Q: What does ML-r2SCAN give for Ti3Ca4Sn2 [P-3m1]?
A: The ħω_p is 1.3 eV.

Task: estimate the ML-r2SCAN result for Ti3Cu2Zn [P4/mmm].
Answer: ħω_p 3.6 eV

Task: estimate the ML-r2SCAN result for Ta5B3 [Fm-3c].
Answer: ħω_p 3.4 eV

Task: estimate the ML-r²SCAN, from the Fermi surface result for Ga4SbS8 [P42/nmc].
Answer: mean free-carrier plasma frequency ω_pl 1.2 eV

Q: What does ML-r2SCAN give for Ca2PdPt4As3 [P-4m2]?
A: The ħω_p is 3.7 eV.

Q: What does ML-r2SCAN give for Sc3Rh5 [Cmmm]?
A: The ħω_p is 4.3 eV.

Q: What does ML-r2SCAN give for Am2O2Br [C2/m]?
A: The ħω_p is 0.4 eV.

Task: estimate the ML-r2SCAN result for SmGa6 [P4/nbm].
Answer: ħω_p 4.3 eV

Task: estimate the ML-r2SCAN result for Ca6IrAu [P-31c].
Answer: ħω_p 2.2 eV

Q: What does ML-r2SCAN give for CaAu2In2 [Pnma]?
A: The ħω_p is 4.3 eV.

Task: estimate the ML-r2SCAN result for La3Hf4Ge2PdAu3 [Cmm2].
Answer: ħω_p 2.3 eV

Task: estimate the ML-r2SCAN result for Sc3Co2Sn4As6 [P42/mmc].
Answer: ħω_p 3.3 eV

Task: estimate the ML-r2SCAN result for ZrAgZn [P63/mmc].
Answer: ħω_p 4.8 eV

Task: estimate the ML-r2SCAN result for La2Ni3Sb6 [Cmmm].
Answer: ħω_p 3.3 eV

Task: estimate the ML-r2SCAN result for Li2AuBi [F-43m].
Answer: ħω_p 2.6 eV

Task: estimate the ML-r2SCAN result for Ti6Mg2O [Fm-3m].
Answer: ħω_p 1.8 eV

Q: What does ML-r2SCAN give for Be5SbP [P4/mmm]?
A: The ħω_p is 5.2 eV.

Q: What does ML-r²SCAN+rVV10 give for Rb4Si3Ag13Mo5 [P-31m]?
A: The ħω_p is 2.6 eV.

Task: estimate the ML-r2SCAN result for Co7Cu [Fm-3m].
Answer: ħω_p 6.8 eV

Q: What does ML-r2SCAN give for La6InGaPdRu [C2/c]?
A: The ħω_p is 1.9 eV.

Q: What does ML-r2SCAN give for BaRhSi2 [Cmcm]?
A: The ħω_p is 4.1 eV.

Task: estimate the ML-r2SCAN result for Ca3La9Al2Cu6Si8 [P3m1].
Answer: ħω_p 1.6 eV

Task: estimate the ML-r2SCAN result for HfZr6Al4Zn4Au3 [C2/m].
Answer: ħω_p 2.5 eV

Task: estimate the ML-r2SCAN result for La4GaSb [C2/c].
Answer: ħω_p 1.9 eV

Task: estimate the ML-r2SCAN result for Sr3Mg4Al2Co3Si6 [Immm].
Answer: ħω_p 2.4 eV

Q: What does ML-r2SCAN give for Mg2Pt5GaB2 [P4/mbm]?
A: The intraband plasma energy at the r2SCAN level is 4.7 eV.

Q: What does ML-r2SCAN give for V12IrSn3 [Pmmm]?
A: The ħω_p is 1.8 eV.

Task: estimate the ML-r2SCAN result for ordered Al4Si1.5Ge1.5 [Pmn21].
Answer: ħω_p 3.1 eV

Task: estimate the ML-r2SCAN result for YZr5Tc3N9 [C2/m].
Answer: ħω_p 2.9 eV

Q: What does ML-r2SCAN give for RhCu6Au [P4/mmm]?
A: The ħω_p is 5.2 eV.

Q: What does ML-r²SCAN+rVV10 give for Au2BiGa [Fmm2]?
A: The ħω_p is 6.5 eV.

Q: What does ML-r2SCAN give for SrCa7Si40 [P6/mmm]?
A: The ħω_p is 4.1 eV.